Machine-learning estimates, not calculations

ML-predicted r2SCAN+rVV10 predicts that Fm-3m Pt(110) on Pm-3m PrMg(100) has a work per unit area to separate the interface into two free surfaces of 4.93 J m⁻². ML-predicted r2SCAN+rVV10 gives a RuAl(110)/Mg2Si(110) stack (remark: this method failed a lab check: work of separation) a work per unit area to separate the interface into two free surfaces of 2.68 J m⁻². ML-predicted r2SCAN+rVV10 gives a Ti2AlC(0001)/YZn(100) stack a work per unit area to separate the interface into two free surfaces of 3.52 J m⁻². ML-predicted r2SCAN+rVV10 gives P63/mmc Ti(0001) on P4/nmm LaOF(100) (remark: this method failed a lab check: work of separation) a work per unit area to separate the interface into two free surfaces of 1.55 J m⁻². ML-predicted r2SCAN+rVV10 gives a ScNi2(111)/RbHoSe2(0001) stack (remark: this method failed a lab check: work of separation) a work per unit area to separate the interface into two free surfaces of 0.43 J m⁻². ML-predicted r2SCAN+rVV10 gives an YRh2(111)/ScGe2(010) stack a work per unit area to separate the interface into two free surfaces of 3.58 J m⁻². ML-predicted r2SCAN+rVV10 predicts that an YNi2(111)/Sb2Te3(0001) stack (remark: this method failed a lab check: work of separation) has a work per unit area to separate the interface into two free surfaces of 2.03 J m⁻². ML-predicted r2SCAN+rVV10 gives a Pt2Si(100)/PtSb(10-10) stack a work per unit area to separate the interface into two free surfaces of 1.54 J m⁻². ML-predicted r2SCAN+rVV10 predicts that a ZrRh3(111)/Pd2Si(0001) stack has a work per unit area to separate the interface into two free surfaces of 3.77 J m⁻². ML-predicted r2SCAN+rVV10 predicts that a MoP2(010)/Nb2C(201) stack has a work per unit area to separate the interface into two free surfaces of 3.68 J m⁻². ML-predicted r2SCAN+rVV10 gives a TiAl3(001)/ScSb(100) stack a work per unit area to separate the interface into two free surfaces of 1.97 J m⁻². ML-predicted r2SCAN+rVV10 predicts that the Y(0001)/LiCl(001) interface (remark: this method failed a lab check: a work of adhesion's change between two substrates) has a reversible work per unit area to separate the interface into two free surfaces of 0.45 J m⁻². ML-predicted r2SCAN+rVV10 gives a TaSb2(10-1)/Cr(111) stack a work per unit area to separate the interface into two free surfaces of 2.83 J m⁻². ML-predicted r2SCAN+rVV10 predicts that the Au(111)/Ti5Si3(10−10) interface (remark: this method has passed no lab check, and failed one on pairs that react) has a reversible work per unit area to separate the interface into two free surfaces of 2.97 J m⁻². ML-predicted r2SCAN+rVV10 gives a LiPd(10-10)/TeO2(100) stack (remark: this method failed a lab check: work of separation) a work per unit area to separate the interface into two free surfaces of 1.96 J m⁻². ML-predicted r2SCAN+rVV10 predicts that Pm-3m Ti3AlC(100) on Fd-3m LuIr2(100) has a work per unit area to separate the interface into two free surfaces of 3.92 J m⁻². ML-predicted r2SCAN+rVV10 gives a VIr3(111)/BaMg2Bi2(0001) stack (remark: this method failed a lab check: work of separation) a work per unit area to separate the interface into two free surfaces of 2.26 J m⁻². ML-predicted r2SCAN+rVV10 predicts that an Ir2P(111)/Ni3N(0001) stack has a work per unit area to separate the interface into two free surfaces of 3.97 J m⁻². ML-predicted r2SCAN+rVV10 gives a Pb(100)/CdCN2(01-12) stack (remark: this method failed a lab check: work of separation) a work per unit area to separate the interface into two free surfaces of 0.46 J m⁻². ML-predicted r2SCAN+rVV10 gives a TiRe(100)/AcH2(111) stack a work per unit area to separate the interface into two free surfaces of 2.61 J m⁻². ML-predicted r2SCAN+rVV10 gives a HfMo2(100)/Mn3Ga(001) stack a work per unit area to separate the interface into two free surfaces of 4.14 J m⁻². ML-predicted r2SCAN+rVV10 gives P4/mbm Mo3B2(201) on I4/mmm Bi2O2Se(103) (remark: this method failed a lab check: work of separation) a work per unit area to separate the interface into two free surfaces of 1.94 J m⁻². ML-predicted r2SCAN+rVV10 predicts that a trigonal La2O3(0001)/Ca4Bi2O(001) stack has a work per unit area to separate the interface into two free surfaces of 0.87 J m⁻². ML-predicted r2SCAN+rVV10 gives a ZrTe(11-20)/BaF2(111) stack (remark: this method failed a lab check: work of separation) a work per unit area to separate the interface into two free surfaces of 0.83 J m⁻². ML-predicted r2SCAN+rVV10 predicts that Fm-3m Pt(111) on R-3m KHoS2(10-14) (remark: this method failed a lab check: work of separation) has a work per unit area to separate the interface into two free surfaces of 1.48 J m⁻². ML-predicted r2SCAN+rVV10 gives a MgAg(110)/Ti2Se(100) stack a work per unit area to separate the interface into two free surfaces of 2.13 J m⁻². ML-predicted r2SCAN+rVV10 gives I-43m Pd16S7(110) on Pm-3m TiRu(110) a work per unit area to separate the interface into two free surfaces of 3.92 J m⁻². ML-predicted r2SCAN+rVV10 gives a Ca3VN3(100)/RbAlF4(001) stack a work per unit area to separate the interface into two free surfaces of 0.4 J m⁻². ML-predicted r2SCAN+rVV10 gives a Ca(111)/Y3Ge5(010) stack a work per unit area to separate the interface into two free surfaces of 1.58 J m⁻². ML-predicted r2SCAN+rVV10 predicts that a cubic La(100)/ZrSi2(001) stack has a work per unit area to separate the interface into two free surfaces of 2.6 J m⁻². ML-predicted r2SCAN+rVV10 gives a BaCu2O2(101)/CuCrO2(1-102) stack a work per unit area to separate the interface into two free surfaces of 1.06 J m⁻². ML-predicted r2SCAN+rVV10 predicts that a PdCoO2(0001)/TaP(103) stack has a work per unit area to separate the interface into two free surfaces of 4.44 J m⁻².